Estimated by a model fitted to DFT

Task: estimate the estimated r2SCAN+rVV10 result for P63/mmc Ti3Al(10-10) on P4/mbm Nb3Si2(111).
Answer: separation work 4.4 J/m^2

Task: estimate the estimated r2SCAN+rVV10 result for Ac (111) (Fm-3m) with a LuPd (100) (Pm-3m) overlayer.
Answer: separation work 2.6 J/m^2

Task: estimate the estimated r2SCAN+rVV10 result for P-3m1 TiTe2(0001) on Pnma MoO3(100) (remark: this method failed a lab check: work of separation).
Answer: separation work 0.2 J/m^2

Task: estimate the estimated r2SCAN+rVV10 result for Pm-3n V3Sb(110) on Fm-3m InTe(110).
Answer: separation work 3.1 J/m^2

Q: What does estimated r2SCAN+rVV10 give for P-6m2 WN(10-10) on Pm-3m TiIr3(111)?
A: The separation work is 2.3 J/m^2.

Task: estimate the estimated r2SCAN+rVV10 result for LaYO<sub>3</sub> (001) (Pnma) with a LiTl (110) (Pm-3m) overlayer (remark: this method failed a lab check: work of separation).
Answer: separation work 1.2 J/m^2

Q: What does estimated r2SCAN+rVV10 give for CaMg<sub>2</sub>N<sub>2</sub> (10-11) (P-3m1) with a Ru (10-10) (P6<sub>3</sub>/mmc) overlayer (remark: this method failed a lab check: work of separation)?
A: The separation work is 1.9 J/m^2.

Q: What does estimated r2SCAN+rVV10 give for Fd-3m ZrMo2(111) on Fm-3m MgSe(100) (remark: this method failed a lab check: work of separation)?
A: The separation work is 1.8 J/m^2.

Q: What does estimated r2SCAN+rVV10 give for Co<sub>2</sub>MnGe (110) (Fm-3m) with a Zr<sub>5</sub>Te<sub>6</sub> (10-11) (P-3m1) overlayer?
A: The separation work is 1.7 J/m^2.

Task: estimate the estimated r2SCAN+rVV10 result for R-3m RbLaSe2(11-20) on P-3m1 BaMg2As2(0001).
Answer: separation work 0.6 J/m^2

Q: What does estimated r2SCAN+rVV10 give for SrNbO<sub>3</sub> (010) (Pnma) with a Co (10-10) (P6<sub>3</sub>/mmc) overlayer?
A: The separation work is 3 J/m^2.

Q: What does estimated r2SCAN+rVV10 give for SiO<sub>2</sub> (100) (P4<sub>1</sub>2<sub>1</sub>2) with a Sc<sub>4</sub>C<sub>3</sub> (110) (I-43d) overlayer?
A: The separation work is 3.3 J/m^2.

Task: estimate the estimated r2SCAN+rVV10 result for LaPd<sub>3</sub> (111) (Pm-3m) with a Sr<sub>3</sub>SnO (110) (Pm-3m) overlayer.
Answer: separation work 1.2 J/m^2

Q: What does estimated r2SCAN+rVV10 give for Sc<sub>5</sub>Ge<sub>3</sub> (0001) (P6<sub>3</sub>/mcm) with a NiSi<sub>2</sub> (111) (Fm-3m) overlayer?
A: The separation work is 2.5 J/m^2.

Q: What does estimated r2SCAN+rVV10 give for Cu<sub>2</sub>CdSnTe<sub>4</sub> (001) (I-42m) with a LaNi<sub>2</sub> (111) (Fd-3m) overlayer (remark: this method failed a lab check: work of separation)?
A: The separation work is 2.1 J/m^2.

Q: What does estimated r2SCAN+rVV10 give for ZnSe (110) (F-43m) with a TaN (10-10) (P-62m) overlayer (remark: this method failed a lab check: work of separation)?
A: The separation work is 1.7 J/m^2.